Surrogate-model predictions

Formula	Space group	System	Theory	Result
4H-SiC	-	La_Si + V_Si complex, q = +3	ML-r2SCAN	migration barrier 4.82 eV
BN	F-43m	0 state of Cr_i, zinc-blende	ML-HSE06	migration barrier 1.86 eV
bulk 2H-WSe2	-	+3 state of interstitial La atoms	ML-estimated HSE06	diffusion barrier 1.7 eV
TiC	Fm-3m	K hopping via vacancies, rock-salt, on C's site, paired with a vacancy of C	ML-r2SCAN	migration energy 4.62 eV
rutile SnO2	-	Pt interstitial in the 0 charge state	estimated HSE06	migration barrier 0.8 eV
YF3	-	S_i [+2], orthorhombic	surrogate r2SCAN	rate-limiting migration barrier 1.26 eV
zinc-blende CdTe	-	0 state of interstitially diffusing Be	ML-predicted r2SCAN	migration energy 0.66 eV
SnO	P4/nmm	diffusing Ti interstitials in charge state +2, tetragonal	surrogate r2SCAN	migration energy 1.04 eV
Si2N2O	Cmc21	mobile interstitial C with charge +4, orthorhombic	estimated HSE06	energy barrier for diffusion (excluding formation) 1.76 eV
bulk 2H-MoS2	-	Ta_i with charge +1	ML-r2SCAN	diffusion barrier 1.45 eV
InP	-	0 state of the interstitial Hf atom, zinc-blende	ML-estimated r2SCAN	migration enthalpy 1.38 eV
ZnO	-	In_Zn–V_Zn pair [-1], wurtzite	ML-r2SCAN	hopping barrier for long-range diffusion 1.16 eV
rhombohedral LiTaO3	-	Si in interstitial configuration, q = +4	ML-predicted r2SCAN	migration barrier 2.46 eV
rutile TiO2	-	+1 state of diffusing Ru interstitials	surrogate r2SCAN	migration barrier 1.5 eV
Ge	Fd-3m	Se in interstitial configuration in charge state 0, diamond-cubic	ML-predicted r2SCAN	activation energy for migration 1.17 eV
Si	Fd-3m	Sn substituting Si and migrating via a Si vacancy with charge +1, diamond-cubic	ML-predicted HSE06	migration barrier 1.76 eV
ZnSe	-	Mn(i) carrying total charge 0, zinc-blende	surrogate HSE06	hopping barrier for long-range diffusion 0.42 eV
GaP	F-43m	migration of interstitial Hf, zinc-blende, charge +2	surrogate r2SCAN	hopping barrier for long-range diffusion 1.58 eV
Cu2O	-	interstitial Si atom with charge -2, cuprite	ML-r2SCAN	migration energy 0.64 eV
BeO	-	As_Be bound to a nearest-neighbour Be vacancy [+1], wurtzite	surrogate r2SCAN	diffusion barrier 2.68 eV
Sc2O3	Ia-3	Fe_Sc-V_Sc pair in the -3 charge state, bixbyite	ML-estimated r2SCAN	migration barrier 2.28 eV
ZrSiO4	-	Fe on interstitial sites, q = +1, zircon-type	ML-predicted HSE06	diffusion barrier 0.39 eV
Y2O3	Ia-3	interstitially diffusing Hf with charge +2, bixbyite	ML-predicted HSE06	migration enthalpy 2.15 eV
Y3Al5O12	Ia-3d	interstitial N atoms in charge state +1, garnet	surrogate HSE06	diffusion barrier 1.44 eV